Machine-learning estimates, not calculations

Compound & Theory & Remark & Ideal work of separation [J/m2] \\
\hline
R-3m PtCoO2(0001) on P63mc ZnS(0001)B & estimated r2SCAN+rVV10 & this method failed a lab check: work of separation & 3.1 \\
Pt$_{3}$Sn(111) on CaMoO$_{4}$(001) (scheelite structure) & estimated r2SCAN+rVV10 & this method failed a lab check: a work of adhesion's change between two substrates & 0.6 \\
NaN$_{3}$(01-12) on Cu$_{2}$ZnSnS$_{4}$(100) & estimated r2SCAN+rVV10 & - & 0.2 \\
P-421c Pd4Se(100) on I41/amd BaCu2O2(100) & estimated r2SCAN+rVV10 & this method failed a lab check: work of separation & 1.8 \\
PbZrO$_{3}$(001) on MgO(100) & estimated r2SCAN+rVV10 & - & 2 \\
TiAl$_{3}$(001) on Nb$_{2}$Se$_{9}$(001) & estimated r2SCAN+rVV10 & this method failed a lab check: work of separation & 2.1 \\
P42/nmc ZrO2(100) on Cmc21 Y3GaO6(110) & estimated r2SCAN+rVV10 & - & 2 \\
MoSi$_{2}$(101) on Pd$_{7}$Se$_{4}$(110) & estimated r2SCAN+rVV10 & - & 2.8 \\